Task: estimate the ML-r²SCAN result for Cu₆ZnSn (P6̄m2).
Answer: reflectance at 550 nm 63.3 %

Q: What does ML-r²SCAN give for La₈PdSn₂ (C2/m)?
A: The reflectance at 550 nm is 56.9 %.

Task: estimate the ML-r²SCAN result for RhPd3Sb2 (C2/m).
Answer: reflectance at 550 nm 54.0 %

Q: What does ML-r²SCAN give for Nb2RhC (R-3m)?
A: The reflectance at 550 nm is 56.0 %.

Task: estimate the ML-r²SCAN result for Y₄Sc₇InIr₄ (R3c).
Answer: reflectance at 550 nm 47.2 %

Q: What does ML-r²SCAN give for BaCaRh₂Cu₂ (P3̄m1)?
A: The reflectance at 550 nm is 50.6 %.

Q: What does ML-r²SCAN give for Rb₂Cu₂MnS₄ (Cc)?
A: The reflectance at 550 nm is 14.9 %.

Task: estimate the ML-r²SCAN result for MgSc₂Al₅Si₉ (I4̄m2).
Answer: reflectance at 550 nm 64.1 %